Machine-learning estimates, not calculations

A defect pair of a substitutional Y impurity at the Hf site and a substitutional Cd impurity at the Hf site in o-HfO$_2$ (Pca2$_1$, #29) was studied in estimated HSE06, where its binding energy (positive if they attract) (Cd_Hf(+1) + Y_Hf(0) → Cd_Hf–Y_Hf(+1)) equals 0.73 eV.